Estimates, from a fitted model

Columns: ML-estimated direct gap [eV]; ML-estimated ΔH_f [eV/atom]; ML-estimated fundamental gap [eV]
Pb0.65Sr0.35Ti0.995Mn0.005O3: 3.41 -2.85 3.33
GaP0.98Bi0.02: 2.26 -0.50 2.15
KSmSe2O8: 5.87 -1.80 4.70